compound; space group; system; functional; remark; result
GaSb₀.₅As₀.₅/In₀.₄₃₇₅Al₀.₁₈₇₅Ga₀.₃₇₅As₀.₈₇₅P₀.₁₂₅, strained to InP (001); -; -; ML-HSE06 + spin-orbit coupling; this method failed a lab check; conduction band step from GaAs₀.₅Sb₀.₅ to In₀.₄₃₇₅Al₀.₁₈₇₅Ga₀.₃₇₅As₀.₈₇₅P₀.₁₂₅ -0.2 eV
Ag₂CaI₄; P4̄2m, no. 111; -; ML-HSE; -; optical dielectric constant 3.6
amorphous Si64W36 oxide; -; -; ML-r²SCAN with HSE06's shift; "a learned potential made the glass; this method failed a lab check"; predicted Tauc gap energy E_T 4.4 eV
amorphous Sn44W43Hf8In5 oxide; -; -; ML-r²SCAN+rVV10; a learned potential made the glass; elastic modulus (E) 71 GPa
Zr8Zn7GaCu24; Cm; -; ML-r²SCAN; -; bulk elastic modulus 141 GPa
AgF₆GaNi; P3̄1c, no. 163; -; ML-r²SCAN+U and HSE06; -; optical dielectric constant 2.2
Rb2O; Fm-3m; -; ML-r²SCAN; -; static ε_r 9
amorphous Ti72S28 oxynitride with 36% N; -; -; ML-r²SCAN; a learned potential made the glass; ΔE_form -1.9 eV/atom
Ca3SnO; Pm-3m; La on Ca's site; ML-HSE; further charges may be stable; charge-state transition level (0/+1) referenced to the VBM 0.3 eV
Ga₂Se₃(010) [Cc] on TaRuSb(110) [F4̄3m]; -; -; ML-r²SCAN+rVV10 with HSE06 band edges; -; valence band step from TaRuSb to Ga₂Se₃ -0.8 eV
Ag₂Ca₆N; P2₁/c, no. 14; -; ML-r²SCAN; -; formation enthalpy -0.4 eV/atom
Au₂Ga/InGaAs₂(110) interface; -; -; ML-r²SCAN with HSE06 band edges; this method failed a lab check; electron injection barrier 0.1 eV